Surrogate-model predictions

With surrogate HSE06, we obtain for an extra, interstitial lithium atom paired with interstitial lithium in Hf0.5Zr0.5O2 in hafnia's polar orthorhombic form, with Hf and Zr in alternate (001) planes a binding energy (attraction positive) for Li_i(-1) + Li_i(+1) → Li_i–Li_i(0) of 0.52 eV.
Calculations on the nearest-neighbour configuration of the H interstitial and Ag on the Ge sublattice in zinc-blende SiGe (an ordered alloy) with ML-estimated HSE06 yield a binding energy of the -1 complex of 1.1 eV.
Calculations on one Cu atom in an interstitial position and a single Be atom replacing Hf on neighbouring sites in monoclinic HfO2 with ML-estimated HSE06 yield a binding energy (positive if they attract) (Fermi level at the host's own trapped hole's level) of 0.4 eV.
Calculations on P occupying one O site and Ca occupying one In site side by side in bixbyite In2O3 with ML-HSE06 yield a pair binding energy at total charge +4 of 2.54 eV.
Calculations on an Al atom occupying a Ga site beside substitutional Ag on the Ga sublattice in wurtzite GaN (P63mc) with surrogate HSE06 yield a E_B (neutral) of 0.07 eV.
Calculations on a complex of a Nb_Mg substitution and a Mn interstitial in B1 MgO with estimated HSE06 yield a neutral-state association energy of 1.09 eV.
With ML-predicted HSE06, we obtain for Sr at a site normally held by Zn and C substituting for O on neighbouring sites in wurtzite ZnO a complex binding energy for total charge +2 of 0.58 eV.
Calculations on Cd on Ga's site next to Sn on Ga's site in CuAu-I ordered InGaAs2 (an ordered alloy) with ML-predicted HSE06 yield a binding energy of the complex formed via Cd_Ga(-1) + Sn_Ga(+1) → Cd_Ga–Sn_Ga(0) of 0.24 eV.
With ML-predicted HSE06, we obtain for Al occupying one Ge site adjacent to the N interstitial in diamond-cubic Ge (Fd-3m) a binding energy for E_F pinned at mid-gap of 0.95 eV.
With ML-estimated HSE06, we obtain for one Sn atom in place of a host Zn atom with a vacant Te site as its nearest neighbour in ZnTe (F-43m) a binding energy for E_F pinned at mid-gap of 0.9 eV.
With ML-estimated HSE06, we obtain for Sr on Al's site next to interstitial Cl in corundum (Al2O3) a binding energy (positive if they attract) (Sr_Al(+1) + Cl_i(+2) → Sr_Al–Cl_i(+3)) of 0.42 eV.
Calculations on the Al_Hf-Sr_Hf complex in HfSiO4 (I41/amd) with ML-HSE06 yield a neutral complex dissociation energy of 1.16 eV.
Calculations on La on Si's site next to interstitial Na in β-Si3N4 with estimated HSE06 yield a binding energy of the complex formed via La_Si(-1) + Na_i(-1) → La_Si–Na_i(-2) of 0.21 eV.
Calculations on B on Si's site next to Pt on C's site in beta-SiC with ML-HSE06 yield a binding energy when E_F lies at the conduction band's bottom of 1.29 eV.
Calculations on the Ti_La substitutional defect and a single Mg atom replacing La on neighbouring sites in rhombohedral LaAlO3 with ML-estimated HSE06 yield a binding energy (positive if they attract) (Mg_La(0) + Ti_La(+1) → Mg_La–Ti_La(+1)) of 0.32 eV.
Calculations on a vacancy of S next to interstitial Li in zinc-blende ZnS with ML-predicted HSE06 yield a reaction energy gain for v_S(-2) + Li_i(+1) → v_S–Li_i(-1) of 1.97 eV.
Calculations on one Al atom in place of a host Ga atom immediately neighbouring B on the In sublattice in InGaZnO4 (P2/m) (an ordered alloy) with ML-estimated HSE06 yield a binding energy in the neutral charge state of 0.03 eV.
Calculations on B on Y's site next to I on O's site in bixbyite Y2O3 with ML-HSE06 yield a reaction energy gain for B_Y(+1) + I_O(+2) → B_Y–I_O(+3) of 1.98 eV.
Calculations on the Ti-on-La substitution immediately neighbouring Ta substituting for La in A-type La2O3 with surrogate HSE06 yield a Fermi-level-dependent binding energy at the conduction band's bottom of 0.3 eV.
Calculations on Te on O's site next to interstitial H in Si2N2O (Cmc21) with surrogate HSE06 yield a complex binding energy, Te_O(0) + H_i(+1) → Te_O–H_i(+1) of 0.72 eV.
With ML-predicted HSE06, we obtain for Mg on In's site next to interstitial N in ZB InP a complex binding energy, Mg_In(-1) + N_i(+1) → Mg_In–N_i(0) of 0.89 eV.
With ML-predicted HSE06, we obtain for Y on Al's site next to interstitial Li in wurtzite AlN (P63mc) a binding energy (positive if they attract) (Y_Al(0) + Li_i(+1) → Y_Al–Li_i(+1)) of 0.22 eV.
Calculations on the P_Ga-Te_As complex in zinc-blende GaAs with ML-estimated HSE06 yield an equilibrium binding energy at the valence band's top of -0.96 eV.
With ML-estimated HSE06, we obtain for O substituting for F and C substituting for F on neighbouring sites in CaF2 (Fm-3m) a pair binding energy at total charge +1 of 3.14 eV.